Estimated by a model fitted to DFT

| Compound | System | Method | Remark | Thermodynamic +3/+1 level above the valence band [eV] |
|---|---|---|---|---|
| polar orthorhombic HfO2 | I occupying one O site adjacent to the Zr_Hf substitutional defect | ML-predicted HSE06 | shallow levels aren't counted | 1.02 |